cubic YRh2Cd [Fm-3m] was studied in ML-DFT (r2SCAN), where its bulk modulus equals 136 GPa.

monoclinic Ba2Ca3Ag2 [C2/m] was studied in ML-DFT (r2SCAN), where its bulk modulus equals 17 GPa.

Within ML-DFT (r2SCAN), Ca2NdSbO6 [R3] is found to have a bulk modulus of 125 GPa.

MgNbVAl [F-43m] was studied in ML-DFT (r2SCAN), where its bulk modulus equals 111 GPa.

orthorhombic BaHg7B14Sb8 [Pna21] was studied in ML-DFT (r2SCAN), where its bulk modulus equals 49 GPa.

Within ML-DFT (r2SCAN), cubic FeZn4F12 [Im-3] is found to have a bulk modulus of 80 GPa.

Within ML-DFT (r2SCAN), orthorhombic Sc2PtAu [Amm2] is found to have a bulk modulus of 120 GPa.

Within ML-DFT (r2SCAN), Pr5As2O10I [C2/m] is found to have a bulk modulus of 84 GPa.

hexagonal Zr3NiPdAuSc3 [P-6] was studied in ML-DFT (r2SCAN), where its bulk modulus equals 107 GPa.

monoclinic Zr10N9 [C2/c] was studied in ML-DFT (r2SCAN), where its bulk modulus equals 241 GPa.

Within ML-DFT (r2SCAN), tetragonal HfTa2Si2 [P4/mbm] is found to have a bulk modulus of 203 GPa.

Within ML-r2SCAN+rVV10, orthorhombic CsSbTe2Se [P212121] is found to have a bulk modulus of 13 GPa.

trigonal SrRhTeO6 [P312] was studied in ML-DFT (r2SCAN), where its bulk modulus equals 96 GPa.

Within ML-DFT (r2SCAN), monoclinic BaZrSi2O7 [C2] is found to have a bulk modulus of 129 GPa.

Within ML-r2SCAN+rVV10, Zn5H8Hf4O4 [Cc] is found to have a bulk modulus of 102 GPa.

orthorhombic Mg2Ni2IrPtRh2 [C222] was studied in ML-DFT (r2SCAN), where its bulk modulus equals 187 GPa.

Within ML-DFT (r2SCAN), monoclinic Ba3Y6Al2Sn4Au [P2/m] is found to have a bulk modulus of 44 GPa.

Within ML-r2SCAN+U, triclinic Cu7F18 [P-1] is found to have a bulk modulus of 47 GPa.

Within ML-r2SCAN+rVV10, monoclinic Rb3Sr2PuO6 [C2/m] is found to have a bulk modulus of 64 GPa.

monoclinic BaZrFeBiO6 [C2/m] was studied in ML-DFT (r2SCAN), where its bulk modulus equals 112 GPa.

orthorhombic MnTi7O16 [Pmm2] was studied in ML-DFT (r2SCAN), where its bulk modulus equals 197 GPa.

Within ML-DFT (r2SCAN), Cr2Ni2As [R-3m] is found to have a bulk modulus of 138 GPa.

Within ML-DFT (r2SCAN), cubic Mg3P2 [Ia-3] is found to have a bulk modulus of 61 GPa.

monoclinic Nb2Fe3Co3Pt4 [Cm] was studied in ML-DFT (r2SCAN), where its bulk modulus equals 210 GPa.

Within ML-DFT (r2SCAN), tetragonal ScWCu4Al2 [I41/amd] is found to have a bulk modulus of 149 GPa.

monoclinic Ca3Pu2Ga4Fe4 [C2/m] was studied in ML-DFT (r2SCAN), where its bulk modulus equals 52 GPa.

monoclinic K4Na2Y3Si6 [C2] was studied in ML-r2SCAN+rVV10, where its bulk modulus equals 26 GPa.

Within ML-DFT (r2SCAN), orthorhombic BaSnNbN3 [P212121] is found to have a bulk modulus of 54 GPa.

Within ML-DFT (r2SCAN), monoclinic LaPt2AlGa [P21/m] is found to have a bulk modulus of 118 GPa.

Within ML-DFT (r2SCAN), rhombohedral ScAu3Sr7 [R-3c] is found to have a bulk modulus of 25 GPa.

Cu3O2 [R-3m] was studied in ML-DFT (r2SCAN), where its bulk modulus equals 67 GPa.

monoclinic Nd2Y3Ga8Co2Cu4 [Cm] was studied in ML-DFT (r2SCAN), where its bulk modulus equals 92 GPa.